Compound  Symmetry  System  Method  Formation energy of a close antisite pair [eV]
tetragonal La$_{2}$MgCu$_{2}$WO$_{9}$  I4/mmm, no. 139  interchange of one Mg atom and one La atom, charge: 0  ML-r2SCAN meta-GGA  2.32
tetragonal Fe$_{2}$BiO$_{2}$  I4/mmm, no. 139  interchange of one Bi atom and one Fe atom, charge: 0  ML-r2SCAN meta-GGA  3.10
triclinic LaTaON$_{2}$  P1, no. 1  interchange of one N atom and one Ta atom, charge: 0  ML-r2SCAN meta-GGA  10.07
orthorhombic Gd$_{3}$RuO$_{7}$  Cmcm, no. 63  interchange of one Ru atom and one Gd atom, charge: 0  ML-r2SCAN meta-GGA  2.66
tetragonal SrGeF$_{4}$  I4/mcm, no. 140  interchange of one Ge atom and one Sr atom, charge: 0  ML-r2SCAN meta-GGA  1.55
orthorhombic CaSiAgPd$_{6}$  Pmmm, no. 47  interchange of one Ag atom and one Pd atom, charge: 0  ML-r2SCAN meta-GGA  0.05
orthorhombic LaFe$_{9}$P$_{4}$  Immm, no. 71  interchange of one Fe atom and one P atom, charge: 0  ML-r2SCAN meta-GGA  2.11
hexagonal BaHfGe$_{3}$O$_{9}$  P$\bar{6}$c2, no. 188  interchange of one Hf atom and one Ge atom, charge: 0  ML-r2SCAN meta-GGA  1.98
tetragonal Ag$_{2}$BeSiS$_{4}$  I$\bar{4}$2m, no. 121  interchange of one Si atom and one Ag atom, charge: 0  ML-r2SCAN+rVV10  2.91
rhombohedral Bi$_{3}$In$_{2}$Se$_{2}$  R$\bar{3}$m, no. 166  interchange of one In atom and one Bi atom, charge: 0  ML-r2SCAN meta-GGA  0.34
monoclinic CaLa$_{6}$Mg  C2/m, no. 12  interchange of one Ca atom and one Mg atom, charge: 0  ML-r2SCAN meta-GGA  0.04
monoclinic CuBi$_{6}$S$_{9}$  C2/m, no. 12  interchange of one Cu atom and one Bi atom, charge: 0  ML-r2SCAN+rVV10  0.27
orthorhombic Rh$_{2}$Ge  Pnma, no. 62  interchange of one Rh atom and one Ge atom, charge: 0  ML-r2SCAN meta-GGA  2.21
tetragonal NiZn$_{4}$  I4/m, no. 87  interchange of one Ni atom and one Zn atom, charge: 0  ML-r2SCAN meta-GGA  0.21
BaRa3Mg4Zr6Ti2O24  P4/mmm  Ba and Mg on each other's sites, charge: 0  ML-r2SCAN meta-GGA  3.57
monoclinic Ca$_{2}$InNbO$_{6}$  C2/m, no. 12  interchange of one In atom and one Nb atom, charge: 0  ML-r2SCAN meta-GGA  0.70